Machine-learning estimates (not first-principles results):

[ML-r²SCAN] CuS2 on a ZnO(10-10) substrate: interface energy = 0.81 J/m²
[ML-r²SCAN] TaRu on CdS(0001): interface energy = 0.21 J/m²
[ML-r²SCAN] Zr2Pd on an AlN(000-1) substrate: interface energy = 1.61 J/m²
[ML-r²SCAN] ZrRu on a ZnS(110) substrate: interface energy = 0.36 J/m²
[ML-r²SCAN] Ru2Si on a Ge(001) substrate: interface energy = 0.80 J/m²
[ML-r²SCAN] PtSn4 on a ZnO(000-1) substrate: interface energy = 0.92 J/m²
[ML-r²SCAN] NbO on a diamond(111) substrate: interface energy = 1.94 J/m²
[ML-r²SCAN] Ca on ZnO(0001): interface energy = -6.73 J/m²
[ML-r²SCAN] CrB2 on GaN(10-10): interface energy = 2.28 J/m²
[ML-r²SCAN] LuSi on a GaN(0001) substrate: interface energy = 0.12 J/m²
[ML-r²SCAN] Ta2AlC on a c-BN(110) substrate: interface energy = 3.00 J/m²
[ML-r²SCAN] V3B2 on GaN(000-1): interface energy = 1.82 J/m²
[ML-r²SCAN] Sc3In on an AlAs(110) substrate: interface energy = -0.72 J/m²
[ML-r²SCAN] LaPt2 on GaAs(001): interface energy = 0.11 J/m²
[ML-r²SCAN] ZrIr3 on a diamond(110) substrate: interface energy = 4.16 J/m²
[ML-r²SCAN] Hf5Si3 on AlN(10-10): interface energy = 2.07 J/m²
[ML-r²SCAN] TaRh3 on InP(001): interface energy = 0.24 J/m²
[ML-r²SCAN] YGa6 on a 3C-SiC(110) substrate: interface energy = 1.67 J/m²
[ML-r²SCAN] ScP on a Ge(001) substrate: interface energy = 0.95 J/m²
[ML-r²SCAN] NbB2 on an AlAs(001) substrate: interface energy = 1.51 J/m²
[ML-r²SCAN] YCu2 on 6H-SiC(0001): interface energy = 1.23 J/m²
[ML-r²SCAN] NbS on a GaN(0001) substrate: interface energy = 0.95 J/m²
[ML-r²SCAN] NiSi on an InAlAs2(001) substrate: interface energy = 1.32 J/m²
[ML-r²SCAN] VNi2 on a diamond(001) substrate: interface energy = 3.53 J/m²
[ML-r²SCAN] Ti2Ga3 on a ZnTe(001) substrate: interface energy = 0.86 J/m²
[ML-r²SCAN] W2B on an In2AsP(001) substrate: interface energy = 1.66 J/m²
[ML-r²SCAN] TiN on Ga2AsSb(110): interface energy = 1.80 J/m²
[ML-r²SCAN] VRh on a diamond(110) substrate: interface energy = 3.44 J/m²
[ML-r²SCAN] Pd2Ga on a GaAs(110) substrate: interface energy = 0.90 J/m²
[ML-r²SCAN] Ti2AlC on an AlSb(001) substrate: interface energy = 0.80 J/m²
[ML-r²SCAN] V3Si on a β-Ga2O3(001) substrate: interface energy = 0.16 J/m²
[ML-r²SCAN] ZrSi on an AlN(000-1) substrate: interface energy = 2.29 J/m²